Surrogate-model predictions

Task: estimate the ML-r2SCAN+rVV10 result for a film of I4/m Zr₅Te₄(110) on Fm3̄m KCl(110) (remark: this method failed a lab check: work of separation).
Answer: work of interfacial separation 0.42 J m⁻²

Q: What does ML-r2SCAN+rVV10 give for a film of Pm3̄m LaPb₃(100) on Fm3̄m Na₂O(111) (remark: this method failed a lab check: work of separation)?
A: The work of interfacial separation is 0.72 J m⁻².

Task: estimate the ML-r2SCAN+rVV10 result for Cmcm YGe(010) on I41/amd Mo2N(100).
Answer: work of interfacial separation 3.14 J m⁻²

Task: estimate the ML-r2SCAN+rVV10 result for Pnma NiGe(001) on C2/c Ta2O5(110) (remark: this method failed a lab check: work of separation).
Answer: work of interfacial separation 1.18 J m⁻²